Approximate values from a learned model for real and hypothetical materials.

[ML-r2SCAN+rVV10 with HSE06 band edges] orthorhombic WP₂(010) on trigonal Ge₂Sb₂Te₅(0001) (remark: this method failed a lab check): n-SBH = 0.14 eV
[ML-r2SCAN+rVV10 with HSE06 band edges] trigonal HfTe₂(0001) on tetragonal PbF₄(001) (remark: this method failed a lab check): n-SBH = 0.04 eV
[ML-r2SCAN+rVV10 with HSE06 band edges] body-centered cubic K(100) on bixbyite Dy₂O₃(110) (remark: this method failed a lab check; 4f levels left out): n-SBH = 1.13 eV
[ML-r2SCAN+rVV10 with HSE06 band edges] monoclinic ZrTe₃(001) on B1 LiF(100) (remark: this method failed a lab check): n-SBH = 5.58 eV
[ML-r2SCAN+rVV10 with HSE06 band edges] orthorhombic CrB(010) on monoclinic HfO₂(101̄) (remark: this method failed a lab check): n-SBH = 1.93 eV
[ML-r2SCAN+rVV10 with HSE06 band edges] inverse perovskite Ti₃AlN(111) on α-GaF₃(0001), coincidence cell 2 (remark: this method failed a lab check): n-SBH = 1.06 eV
[ML-r2SCAN+rVV10 with HSE06 band edges] Fm-3m Pd(100) on P21/c SrNb2O6(101) (remark: this method failed a lab check): n-SBH = 1.02 eV
[ML-r2SCAN+rVV10 with HSE06 band edges] body-centered cubic V(100) on hexagonal CaAgAs(101̄0) (remark: this method failed a lab check): n-SBH = -0.03 eV
[ML-r2SCAN+rVV10 with HSE06 band edges] tetragonal TaAs(001) on cubic InSb(111)A (remark: this method failed a lab check): n-SBH = -0.01 eV
[ML-r2SCAN+rVV10 with HSE06 band edges] R-3m MoB2(10-14) on P4/mmm K2PtCl4(111) (remark: this method failed a lab check): n-SBH = 0.94 eV
[ML-r2SCAN+rVV10 with HSE06 band edges] delafossite PtCoO₂(0001) on rhombohedral Sr₂NI(101̄4) (remark: this method failed a lab check): n-SBH = 1.15 eV
[ML-r2SCAN+rVV10 with HSE06 band edges] tetragonal TaAs(001) on NaCl-type NdN(100) (remark: this method failed a lab check; 4f levels left out): n-SBH = -0.41 eV
[ML-r2SCAN+rVV10 with HSE06 band edges] cubic YPt₃(111) on orthorhombic MgSiN₂(100) (remark: this method failed a lab check): n-SBH = 3.38 eV
[ML-r2SCAN+rVV10 with HSE06 band edges] cubic Co₂MnSi(111) on t-HfO₂(101) (remark: this method failed a lab check): n-SBH = 2.18 eV
[ML-r2SCAN+rVV10 with HSE06 band edges] trigonal Ag₂F(101̄0) on zircon-type YVO₄(100) (remark: this method failed a lab check): n-SBH = 1.10 eV
[ML-r2SCAN+rVV10 with HSE06 band edges] rhombohedral Bi₃Se₄(0001) on cuprite Cu₂O(111) (remark: this method failed a lab check): n-SBH = 1.02 eV
[ML-r2SCAN+rVV10 with HSE06 band edges] P6/mmm SrAg5(10-10) on C2/m SrBi2O4(100) (remark: this method failed a lab check): n-SBH = 0.55 eV
[ML-r2SCAN+rVV10 with HSE06 band edges] body-centered cubic W(110) on tetragonal PbF₄(001), coincidence cell 2 (remark: this method failed a lab check): n-SBH = -0.04 eV
[ML-r2SCAN+rVV10 with HSE06 band edges] P-3m1 Ag2F(10-10) on Fm-3m MgO(100) (remark: this method failed a lab check): n-SBH = 4.53 eV
[ML-r2SCAN+rVV10 with HSE06 band edges] rhombohedral perovskite LaCuO₃(112̄0) on chalcopyrite-type ZnSnSb₂(110) (remark: this method failed a lab check): n-SBH = 0.42 eV
[ML-r2SCAN+rVV10 with HSE06 band edges] P4/mmm TiAl(001) on R-3m Ge4As2Te7(0001) (remark: this method failed a lab check): n-SBH = -0.07 eV
[ML-r2SCAN+rVV10 with HSE06 band edges] hexagonal Mo₂GaC(0001) on monoclinic SrBi₂O₄(100) (remark: this method failed a lab check): n-SBH = 0.63 eV
[ML-r2SCAN+rVV10 with HSE06 band edges] face-centered cubic Pt(111) on hexagonal MnTe(101̄2), coincidence cell 2 (remark: this method failed a lab check): n-SBH = 0.75 eV
[ML-r2SCAN+rVV10 with HSE06 band edges] P63/mmc Nd(0001) on Imma MgB7(001) (remark: this method failed a lab check; 4f levels left out): n-SBH = 0.72 eV
[ML-r2SCAN+rVV10 with HSE06 band edges] cubic Ir(111) on quartz-type AlAsO₄(011̄2) (remark: this method failed a lab check): n-SBH = 1.99 eV
[ML-r2SCAN+rVV10 with HSE06 band edges] P21/c MoO2(10-1) on R-3m B6O(0001), fit 2 (remark: this method failed a lab check): n-SBH = 0.50 eV
[ML-r2SCAN+rVV10 with HSE06 band edges] Pbcn FeAl3Si2(001) on P63/mmc MoS2(0001) (remark: this method failed a lab check): n-SBH = 0.54 eV
[ML-r2SCAN+rVV10 with HSE06 band edges] Pnma TiSi(210) on R-3c LaAlO3(01-12) (remark: this method failed a lab check): n-SBH = 2.11 eV
[ML-r2SCAN+rVV10 with HSE06 band edges] face-centered cubic Pt(100) on trigonal AlPO₄(0001) (remark: this method failed a lab check): n-SBH = 3.92 eV
[ML-r2SCAN+rVV10 with HSE06 band edges] tetragonal TiAlN₂(001) [rock salt (100)] on hexagonal AlN(0001)A, coincidence cell 3 (remark: this method failed a lab check): n-SBH = 2.36 eV
[ML-r2SCAN+rVV10 with HSE06 band edges] orthorhombic Ag₃Sn(100) on trigonal HfSe₂(0001) (remark: this method failed a lab check): n-SBH = 0.15 eV
[ML-r2SCAN+rVV10 with HSE06 band edges] tetragonal Hf₂Si(101) on cubic SrO(100) (remark: this method failed a lab check): n-SBH = 0.51 eV